Values estimated by a neural network for materials that may not exist

* Ni4V4Br21Cl3 (Fmm2): ML-r2SCAN+U+rVV10 estimated energy band gap 0.62 eV
* Pd9Zr (C2/m): ML-r2SCAN ħω_p 3.96 eV